Estimated by a model fitted to DFT

monoclinic MoO2(100) grown on hexagonal V2AlC(0001) was studied in surrogate r²SCAN+rVV10, where its work of separation equals 3.8 J/m². P63/mmc Zr(10-11) on Immm Nb3B4(001) was studied in surrogate r²SCAN+rVV10, where its work of separation equals 4.4 J/m². Fm-3m PrH2(111) on Cmcm AgCuS(001) was studied in surrogate r²SCAN+rVV10 (remark: this method failed a lab check: work of separation), where its work of separation equals 1.9 J/m². TiSi2(010) [Fddd] grown on hexagonal Hf(0001) was studied in surrogate r²SCAN+rVV10, where its work of separation equals 3.8 J/m². Within surrogate r²SCAN+rVV10, hexagonal Ti(10-10) grown on trigonal CaMg2Bi2(10-11) (remark: this method failed a lab check: work of separation) is found to have a work of separation of 1.7 J/m². Within surrogate r²SCAN+rVV10, tetragonal TiSb2(110) grown on rhombohedral La4Ti3O12(0001) (remark: this method failed a lab check: work of separation) is found to have a work of separation of 0.9 J/m². tetragonal BaAu2O4(110) grown on hexagonal Na3As(10-10) was studied in surrogate r²SCAN+rVV10, where its work of separation equals 1.7 J/m². Within surrogate r²SCAN+rVV10, I41/amd YSi2(001) on Pm-3m YZn(100) is found to have a work of separation of 2.8 J/m². Within surrogate r²SCAN+rVV10, monoclinic Ir4Si5(001) grown on rhombohedral KLaO2(10-14) (remark: this method failed a lab check: work of separation) is found to have a work of separation of 1.3 J/m². Within surrogate r²SCAN+rVV10, orthorhombic Ni2Si(101) grown on cubic GaSb(111)A (remark: this method failed a lab check: work of separation) is found to have a work of separation of 1.9 J/m². Within surrogate r²SCAN+rVV10, tetragonal W5Si3(110) grown on monoclinic MoTe2(001) is found to have a work of separation of 1.4 J/m². Within surrogate r²SCAN+rVV10, cubic Pt(110) grown on orthorhombic LaLuO3(001) (remark: this method failed a lab check: work of separation) is found to have a work of separation of 2 J/m². Within surrogate r²SCAN+rVV10, hexagonal Ti2AlC(0001) grown on tetragonal NbAs(101) is found to have a work of separation of 3.8 J/m². Within surrogate r²SCAN+rVV10, hexagonal Pt2Si3(10-10) grown on tetragonal TiAl3(001) is found to have a work of separation of 3.1 J/m². P-3m1 AgScSe2(10-10) on R3m GeTe(11-20) was studied in surrogate r²SCAN+rVV10, where its work of separation equals 0.4 J/m². Within surrogate r²SCAN+rVV10, cubic SnTe(110) grown on orthorhombic HfGeTe4(010) is found to have a work of separation of 0.2 J/m². Within surrogate r²SCAN+rVV10, cubic ZrN(100) grown on tetragonal CsN3(100) (remark: this method failed a lab check: work of separation) is found to have a work of separation of 1.1 J/m². Au(111) in contact with TiAl-terminated Ti3AlN(001) (antiperovskite structure) was studied in surrogate r²SCAN+rVV10 (remark: this method has passed no lab check, and failed one on pairs that react), where its work of separation equals 3 J/m². orthorhombic La3TaO7(100) grown on cubic C(100) was studied in surrogate r²SCAN+rVV10, where its work of separation equals 1.3 J/m². tetragonal Bi2OS2(001) grown on rhombohedral CdCN2(01-12) was studied in surrogate r²SCAN+rVV10, where its work of separation equals 0.4 J/m². Within surrogate r²SCAN+rVV10, cubic NbRh3(100) grown on cubic Ge(110) (remark: this method failed a lab check: work of separation) is found to have a work of separation of 3.9 J/m². Sc(0001) on SnO(001) (litharge structure) was studied in surrogate r²SCAN+rVV10 (remark: this method failed a lab check: a work of adhesion's change between two substrates), where its work of separation equals 1.3 J/m². C2/m CoGe(001) on Fddd TiSi2(111) was studied in surrogate r²SCAN+rVV10, where its work of separation equals 3.6 J/m². Within surrogate r²SCAN+rVV10, rhombohedral IrF3(0001) grown on rhombohedral KLaTe2(0001) is found to have a work of separation of 1.1 J/m².